Surrogate-model predictions

Calculations on a La–P defect pair ($\mathrm{La_{Si}}$–$\mathrm{P_{Si}}$) in 4H-silicon carbide with ML-HSE06 hybrid DFT yield a binding energy (positive if they attract) (La_Si(0) + P_Si(+1) → La_Si–P_Si(+1)) of 0.36 eV.

With ML-HSE06 hybrid DFT, we obtain for a Ga–N defect pair ($\mathrm{Ga_{Al}}$–$\mathrm{N_{O}}$) in sapphire (aluminum oxide) a binding energy (positive if they attract) (Ga_Al(0) + N_O(0) → Ga_Al–N_O(0)) of 0.15 eV.

Calculations on Mg on Hf's site next to interstitial K in monoclinic HfO2 in P21/c with surrogate HSE06 hybrid DFT yield a binding energy (positive if they attract) (Mg_Hf(-2) + K_i(+1) → Mg_Hf–K_i(-1)) of 1.27 eV.

Calculations on a Hf–Fe defect pair ($\mathrm{Hf_{Ge}}$–$\mathrm{Fe_{i}}$) in argutite (germania) with ML-predicted HSE06 hybrid DFT yield a binding energy (positive if they attract) (between neutral defects) of 0.3 eV.

With estimated HSE06 hybrid DFT, we obtain for an O–Y defect pair ($\mathrm{O_{N}}$–$\mathrm{Y_{Ga}}$) in gallium(III) nitride a binding energy (positive if they attract) (O_N(+1) + Y_Ga(0) → O_N–Y_Ga(+1)) of 0.45 eV.

With ML-predicted HSE06 hybrid DFT, we obtain for an Al–Ge defect pair ($\mathrm{Al_{N}}$–$\mathrm{Ge_{Al}}$) in aluminum nitride a binding energy (positive if they attract) (Al_N(+4) + Ge_Al(+1) → Al_N–Ge_Al(+5)) of -1.16 eV.

Calculations on an As–Y defect pair ($\mathrm{As_{Si}}$–$\mathrm{Y_{Si}}$) in α-quartz silicon dioxide in P3$_2$21 with ML-predicted HSE06 hybrid DFT yield a binding energy (positive if they attract) (As_Si(+1) + Y_Si(+1) → As_Si–Y_Si(+2)) of 0.07 eV.

With ML-HSE06 hybrid DFT, we obtain for Al on Ge's site next to Te on Ge's site in diamond-cubic Ge in Fd-3m a binding energy (positive if they attract) (Al_Ge(-1) + Te_Ge(+2) → Al_Ge–Te_Ge(+1)) of 0.84 eV.

Calculations on a Cl–Cl defect pair ($\mathrm{Cl_{N}}$–$\mathrm{Cl_{i}}$) in h-boron nitride in P6$_3$/mmc with surrogate HSE06 hybrid DFT yield a binding energy (positive if they attract) (Cl_N(+2) + Cl_i(-1) → Cl_N–Cl_i(+1)) of 3.77 eV.

Calculations on an As–C defect pair ($\mathrm{As_{O}}$–$\mathrm{C_{i}}$) in cubic yttria with surrogate HSE06 hybrid DFT yield a binding energy (positive if they attract) (As_O(-1) + C_i(+1) → As_O–C_i(0)) of 1.59 eV.

With ML-estimated HSE06 hybrid DFT, we obtain for a Sb–K defect pair ($\mathrm{Sb_{Si}}$–$\mathrm{K_{i}}$) in silicon a binding energy (positive if they attract) (Fermi level at mid-gap) of -0.35 eV.

With ML-estimated HSE06 hybrid DFT, we obtain for an As–Nb defect pair ($\mathrm{As_{O}}$–$\mathrm{Nb_{Ga}}$) in β-gallium(III) oxide a binding energy (positive if they attract) (between neutral defects) of 1.66 eV.

With ML-estimated HSE06 hybrid DFT, we obtain for an O–N defect pair ($\mathrm{O_{C}}$–$\mathrm{N_{i}}$) in cubic diamond (carbon) a binding energy (positive if they attract) (Fermi level at the valence band's top) of 2.47 eV.

Calculations on a Ge–Sr defect pair ($\mathrm{Ge_{Cu}}$–$\mathrm{Sr_{Cu}}$) in cuprite (copper(I) oxide) with ML-estimated HSE06 hybrid DFT yield a binding energy (positive if they attract) (Ge_Cu(+1) + Sr_Cu(+1) → Ge_Cu–Sr_Cu(+2)) of -0.27 eV.

With ML-estimated HSE06 hybrid DFT, we obtain for a Cu–Sc defect pair ($\mathrm{Cu_{Sn}}$–$\mathrm{Sc_{Sn}}$) in rutile stannic oxide in P4$_2$/mnm a binding energy (positive if they attract) (between neutral defects) of 1.16 eV.

Calculations on a N–vacancy defect pair ($\mathrm{N_{P}}$–$\mathrm{v_{In}}$) in indium(III) phosphide with estimated HSE06 hybrid DFT yield a binding energy (positive if they attract) (N_P(0) + v_In(-3) → N_P–v_In(-3)) of 0.36 eV.